Estimates for ideal, clean interfaces

surrogate r²SCAN+rVV10 run on hexagonal Ti5Si3 (10-10)/γ-Sr2GeSe4 (010) interface (remark: this method failed a lab check: work of separation) finished: interfacial work of separation = 2.29 J m-2
surrogate r²SCAN+rVV10 run on Sr (111) on top of tetragonal zirconia-structured ZrO2 (001) (remark: this method failed a lab check: a work of adhesion's change between two substrates) finished: interfacial work of separation = 1.38 J m-2
surrogate r²SCAN+rVV10 run on hexagonal NbN (10-12)/hexagonal NbAu2 (11-20) interface finished: interfacial work of separation = 3.85 J m-2
surrogate r²SCAN+rVV10 run on Pnma NiSi(001) on I41/amd Sn(101) finished: interfacial work of separation = 1.74 J m-2
surrogate r²SCAN+rVV10 run on anti-ThCr2Si2-type Gd2BiO2 (101)/hexagonal LaGa2 (0001) interface finished: interfacial work of separation = 2 J m-2
surrogate r²SCAN+rVV10 run on cubic MgAu (100)/cubic HoTe (100) interface finished: interfacial work of separation = 1.43 J m-2
surrogate r²SCAN+rVV10 run on trigonal BeF2 (10-11)/cubic Li2AgSb (110) interface finished: interfacial work of separation = 1.07 J m-2
surrogate r²SCAN+rVV10 run on TiO2 (112) [I41/amd]/rhombohedral LiCoO2 (10-14) interface finished: interfacial work of separation = 0.95 J m-2
surrogate r²SCAN+rVV10 run on cubic Nb3Ge (111)/hexagonal Ho (10-11) interface finished: interfacial work of separation = 3.23 J m-2
surrogate r²SCAN+rVV10 run on orthorhombic TiSi (001)/α-Li3N (10-10) interface (remark: this method failed a lab check: work of separation) finished: interfacial work of separation = 1.83 J m-2
surrogate r²SCAN+rVV10 run on P21 Te2O5(001) on Fm-3m Li2O(111) finished: interfacial work of separation = 0.47 J m-2
surrogate r²SCAN+rVV10 run on hexagonal Co (10-11)/orthorhombic LaRh (010) interface finished: interfacial work of separation = 2.58 J m-2
surrogate r²SCAN+rVV10 run on fcc Rh (111)/hexagonal Na3P (0001) interface (remark: this method failed a lab check: work of separation) finished: interfacial work of separation = 1.21 J m-2
surrogate r²SCAN+rVV10 run on tetragonal TiAlN2 (001) [rock salt (100)]/cubic Yb (100) interface finished: interfacial work of separation = 1.43 J m-2
surrogate r²SCAN+rVV10 run on cubic LaH2 (110)/β′-NbRu (111) interface finished: interfacial work of separation = 2.67 J m-2
surrogate r²SCAN+rVV10 run on cubic TaIr3 (100)/cubic Mg3NF3 (100) interface (remark: this method failed a lab check: work of separation) finished: interfacial work of separation = 1.93 J m-2
surrogate r²SCAN+rVV10 run on hexagonal MoC (11-20)/hexagonal Zr (0001) interface finished: interfacial work of separation = 4.7 J m-2
surrogate r²SCAN+rVV10 run on tetragonal Ti2N (110)/columbite CaNb2O6 (100) interface (remark: this method failed a lab check: work of separation) finished: interfacial work of separation = 1.57 J m-2
surrogate r²SCAN+rVV10 run on hexagonal Ta3AlC2 (0001)/orthorhombic AlGaN2 (010) [wurtzite (10-10)] interface (remark: this method failed a lab check: work of separation) finished: interfacial work of separation = 4.02 J m-2
surrogate r²SCAN+rVV10 run on cubic Nb3Al2C (100)/pyrochlore Bi2Ir2O7 (100) interface finished: interfacial work of separation = 4.79 J m-2
surrogate r²SCAN+rVV10 run on CoAl (110) on top of Sr-terminated SrVO3 (001) (remark: this method has passed no lab check, and failed one on pairs that react) finished: interfacial work of separation = 1.09 J m-2
surrogate r²SCAN+rVV10 run on Immm Nb3B4(001) on Pm-3m NbRh3(110) finished: interfacial work of separation = 5.2 J m-2
surrogate r²SCAN+rVV10 run on perovskite Ti3AlC (100)/hexagonal Na3P (0001) interface (remark: this method failed a lab check: work of separation) finished: interfacial work of separation = 0.88 J m-2
surrogate r²SCAN+rVV10 run on antifluorite Ir2P (100)/GaSe (0001) [P63/mmc] interface (remark: this method failed a lab check: work of separation) finished: interfacial work of separation = 1.2 J m-2